A fitted model's guesses (not first-principles results).

1. monolayer HfSe2 on Pt3Sn(111): ML-r2SCAN+rVV10 unrelaxed work of adhesion 0.82 J/m²
2. ML MoTe2/Ta2Se interface: ML-r2SCAN+rVV10 unrelaxed work of adhesion 0.34 J/m²
3. ML MoSSe (Se side down)/TiC(100) interface: ML-r2SCAN+rVV10 unrelaxed work of adhesion 0.45 J/m²
4. ML Bi2Te3/Mo(111) interface: ML-r2SCAN+rVV10 unrelaxed work of adhesion 2.90 J/m²